Machine-learning estimates for known or invented materials.

ML-r2SCAN+rVV10 predicts that Fe(110)/Mo2B(101) (CuAl2 structure) (remark: this method failed a lab check) has an interfacial work of separation of 4.8 J/m2. ML-r2SCAN gives amorphous SiO2/HfO2 with a mixed-oxide dipole layer (75% Pr, 25% Mo) (remark: a learned potential made the glass; this method failed a lab check; the HfO2 is largely crystalline) a ΔVt of -0.48 V. ML-r2SCAN with HSE06 band edges predicts that N on O's site in Zn2Ti3O8 [P4332] (remark: further charges may be stable) has an ε(+1/0) − E_v of 1.5 eV. ML-r2SCAN predicts that PdNiTe [Pnma] has a compression modulus of 127 GPa. ML-HSE06 predicts that the point defect Mg_In in AlInO3 [P63/mmc] (remark: further charges may be stable) has an ε(+1/0) − E_v of 0.1 eV. an ML model of the study of adsorption in HSE06 (starting from r2SCAN's structures) gives the (001) facet of calcium hafnate [Pnma] a fluorine adsorption energy calculated with the HSE06 hybrid functional of 0.6 eV. ML-r2SCAN+rVV10 predicts that trigonal BaMg2As2(10-11) on top of β-BaO2H2(001) (remark: this method failed a lab check) has an interfacial work of separation of 0.9 J/m2. ML-HSE06 predicts that the (101) facet of Nb2CeSr2N6 [I4/mmm] (from the bulk band edges) has an ionization potential (IP) of 4.0 eV. ML-r2SCAN gives the (1-10) facet of CdSi3Ag2GeIr3Se7 [P1] an energy of adsorption of CO (r²SCAN meta-GGA) of -1.7 eV. ML-r2SCAN gives MnGe6W2Se12 [I-4] an orientation-averaged linear expansion coefficient α(300 K) of 12 10⁻⁶/K. ML-r2SCAN+U predicts that Ho2AlCu [P63/mmc] has a G-modulus of 34 GPa. ML-r2SCAN+rVV10 with HSE06 band edges gives cubic BN(110) deposited on orthorhombic PbZrO3(100), coincidence cell 2 a valence band offset ΔE_v (positive if lower in PbZrO3) of -1.7 eV.